crystal	space group	theory	bulk elastic modulus [GPa]
LaPd2PtCu	P4mm	ML-r²SCAN	131